Estimates from a network trained on simulations for materials that may not exist (not first-principles results)

When Al<sub>7</sub>Cu<sub>21</sub>HfRh<sub>2</sub> (space group #44) is calculated with ML-r2SCAN, the magnetic moment per atom is 0.000 μB/atom.